| Compound | Theory | Free energy of grain boundary segregation [eV] |
|---|---|---|
| Mg dissolved in Mo at 700 K | ML-r2SCAN | -0.5 |
| Zr dissolved in Pt at 500 K | ML-r2SCAN | -0.2 |
| Al dissolved in W at 800 K | ML-r2SCAN | -0.5 |
| F dissolved in Ta at 650 K | ML-r2SCAN | -1.4 |
| Au dissolved in Ru at 450 K | ML-r2SCAN | -0.7 |
| Se in Rh at 800 K | ML-r2SCAN | -1.1 |
| K dissolved in Ag at 600 K | ML-r2SCAN | -0.8 |
| Fe in Ir at 850 K | ML-r2SCAN | -0.2 |
| Tc dissolved in Ti at 400 K | ML-r2SCAN | -0.4 |
| C dissolved in Rh at 650 K | ML-r2SCAN | -0.7 |
| C in Ir at 650 K | ML-r2SCAN | -1.2 |
| H dissolved in Cu at 700 K | ML-r2SCAN | -0.2 |